Estimates only: a machine-learned model predicted what each named method would give, and no value below is a calculation or measurement. Some random noise has been added.

The short answer is that the ML-estimated r2SCAN+rVV10 relaxed adhesion energy (work per area to split the interface, minimized over which surface keeps the impurity) for the Ni(111)/tetragonal zirconia-structured ZrO2(001) interface after the addition of hydrogen impurities at 7.7e14 cm⁻² (remark: this method failed a lab check: a work of adhesion's change between two substrates) is about 1.0 J/m^2.
Going by ML-estimated r²SCAN, the separation energy per unit area (after relaxation, impurity kept on the side that minimizes the energy) for Pd(001) in contact with YOF(0001) across an interface containing an amount of carbon equivalent to 0.73 ML (remark: not checked against measurements) should be 0.3 J/m^2.
Modelling In(101) in contact with tetragonal zirconia-structured HfO2(101) across an interface containing fluorine at a coverage of 1.17 ML (remark: this method failed a lab check: a work of adhesion's change between two substrates) with ML-estimated r2SCAN+rVV10, one finds that the work of separation is 1.5 J/m^2.
We consider a film of Ir(111) on TiN(110) with an amount of carbon equivalent to 2/3 ML at the interface (remark: not checked against measurements), for which the ML-estimated r²SCAN film-substrate work of separation (including relaxation, with the impurity remaining on the surface where it is more stable) is 3.5 J/m^2.
Using ML-estimated r²SCAN, we find that the relaxed separation energy per unit area for the Cu(111)-on-SrO-terminated SrTiO3(001) interface carrying 10.5 atoms of carbon per square nanometre (remark: not checked against measurements) is 0.7 J/m^2.
With ML-estimated r2SCAN+rVV10, the relaxed separation energy per unit area for Fe(110) on Co-terminated CoSi(111) with 13.6 oxygen atoms per square nanometre where the two meet (remark: this method has passed no lab check, and failed one on pairs that react) is about 1.4 J/m^2.
Estimated separation energy per unit area (after relaxation, impurity kept on the side that minimizes the energy) for the K(110)/Ta-terminated tungsten carbide-structured TaN(0001) interface with 6.7 atoms/nm² of oxygen (remark: not checked against measurements) (ML-estimated r²SCAN): 0.94 J/m^2.
The ML-estimated r2SCAN+rVV10 relaxed separation work (lower of the values for leaving the impurity on the film or on the substrate) for NiGe(111) covered first with a sheet density of 1.2e15 sulfur atoms per cm² and then with Cu(111) (remark: this method has passed no lab check, and failed one on pairs that react) is 1.17 J/m^2.
Going by ML-estimated r2SCAN+rVV10, the work of separation (relaxed, with the impurity staying on whichever surface gives the lower energy) for IrO2(110) coated with Pd(111), with an amount of chlorine equivalent to 0.75 ML at the boundary (remark: this method has passed no lab check, and failed one on pairs that react) should be 1.7 J/m^2.
Result for the La(001)/La2O3(0001) stack with nitrogen at 2/3 monolayer coverage between the layers (remark: not checked against measurements), ML-estimated r²SCAN level, work of separation: 1.0 J/m^2.
For a system consisting of the Co(0001)/CaF2(111) boundary decorated with boron at 2/3 monolayer coverage (remark: not checked against measurements), the ML-estimated r²SCAN work of separation (relaxed, with the impurity staying on whichever surface gives the lower energy) is 0.5 J/m^2.
The ML-estimated r2SCAN+rVV10 data give the impurity-modified work of separation for Ru(0001) deposited over 3.3e14 boron atoms per square centimetre on LaAlO3(10-14) (remark: this method failed a lab check: a work of adhesion's change between two substrates) as about 1.7 J/m^2.
At the ML-estimated r2SCAN+rVV10 level, the work of separation after relaxation for Fe(110) in contact with PdCoO2(01-12) across an interface containing carbon at 3.5 atoms per nm² (remark: this method has passed no lab check, and failed one on pairs that react) is 2.6 J/m^2.
Property: relaxed work of separation (impurity left on the energetically preferred surface); system: an interface holding boron impurities at 5.8e14 cm⁻² between Rh(001) and MgGa2O4(001) (remark: not checked against measurements); ML-estimated r²SCAN value: 1.18 J/m^2.
Turning to a film of K(110) on Ta-terminated tungsten carbide-structured TaN(0001) with a sheet density of 4.2e14 carbon atoms per cm² at the interface (remark: this method has passed no lab check, and failed one on pairs that react), the ML-estimated r2SCAN+rVV10 relaxed work of separation (impurity left on the energetically preferred surface) amounts to about 1.2 J/m^2.
